ML estimates (not calculations).

AlGaAs (Al content 50%)–In₀.₅₆₂₅Al₀.₁₂₅Ga₀.₃₁₂₅P heterointerface, pseudomorphic on GaAs(001) by ML-HSE06+SOC (remark: this method failed a lab check) -> electron barrier from the first layer into the second -0.20 eV